Estimated by a model fitted to DFT

When the beryllium–zirconium complex (Be<sub>i</sub>–Zr<sub>Si</sub>) in low quartz (SiO<sub>2</sub>) is calculated with surrogate HSE06, the pairing energy for Fermi energy at the conduction band edge (positive = bound) is 0.63 eV.
We ran ML-HSE06 on the tin–calcium complex (SnZr–CaZr) in monoclinic ZrO<sub>2</sub> and found that its pairing energy for neutral pair from neutral constituents (positive = bound) is 0.41 eV.
When the iron–calcium complex (Fe<sub>i</sub>–Ca<sub>Hf</sub>) in o-HfO<sub>2</sub> in No. 29 is calculated with ML-predicted HSE06, the pairing energy for (Ca<sub>Hf</sub>–Fe<sub>i</sub>)<sup>-1</sup> formed from Ca<sub>Hf</sub><sup>-2</sup> + Fe<sub>i</sub><sup>+1</sup> (positive = bound) is 0.73 eV.
When the manganese–carbon complex (Mn<sub>i</sub>–C<sub>Si</sub>) in Si is calculated with ML-HSE06, the pairing energy for (C<sub>Si</sub>–Mn<sub>i</sub>)<sup>0</sup> formed from C<sub>Si</sub><sup>0</sup> + Mn<sub>i</sub><sup>0</sup> (positive = bound) is 0.19 eV.